# Learned estimates of DFT results for known or invented materials (not simulated directly)

With ML-r2SCAN+rVV10, we obtain for C2H6N4S (space group P-1) a ΔE(VB1–VB2) of 0.029 eV.

Calculations on KCoBiBr6 (space group P1) with ML-r2SCAN+rVV10 yield a ΔE(VB1–VB2) of 0.042 eV.